Estimates, from a fitted model

ML-estimated band gap [eV]:
Cs2Si(AsO3)2 4.64
K2MoO0.67Br5.33 1.45
BaNa12Mn2Te9 2.40
Ga(SbSe2)2 1.19
InP0.53Sb0.47 0.59
PC 2.00
Ag2MnGeS4 2.35
Cs2Yb4Hg3Cd6Se16 1.68